Estimates, from a fitted model

For each compound: ML-estimated Debye temperature [K]; ML-estimated thermal conductivity [W/(m K)]; ML-estimated enthalpy of formation [eV/atom]; ML-estimated bulk modulus [GPa]; ML-estimated modulus of rigidity [GPa]
Tb2TiNiO6 = 480, 2.37, -3.20, 180, 90
NiS0.92O0.08 = 380, 9.5, -0.53, 110, 52
SrWO3 = 440, 46.1, -2.58, 190, 90
EuMg1.15Tl0.85 = 180, 7.9, -0.38, 33, 21
Ba0.1Ca0.9CdSi = 320, 1.64, -0.40, 55, 38
S4IrIn = 260, 8.9, -0.55, 71, 37
ZrP2Pd2 = 290, 14.2, -0.90, 150, 49
CsSb2 = 130, 0.78, -0.42, 16, 9
Na2Ti2Bi2O = 180, 1.53, -1.07, 48, 22
Cs3SbZn2O6 = 250, 1.09, -1.81, 56, 23
MgGaCu4 = 310, 69, -0.15, 110, 40
VNa3Pt4 = 220, 23.4, -0.31, 100, 39
Hf4Ga20Si = 290, 14.8, -0.31, 90, 45
Zr2Pd3B [P4332] = 280, 6.4, -0.76, 170, 57
AlVC = 730, 34.6, -0.47, 170, 120
CeSn6Rh4 = 270, 6.0, -0.62, 110, 55